Surrogate-model predictions

crystal  symmetry  system  theory  remark  result
ZrSiO4  I41/amd  Na at a site normally held by Zr next to one Ge atom in place of a host Zr atom  surrogate HSE06  shallow levels aren't counted  depth of the +1/0 level below the CBM 6.06 eV
GaN  -  interstitial Co atom [0], wurtzite  ML-predicted r2SCAN  -  energy barrier for diffusion (excluding formation) 0.74 eV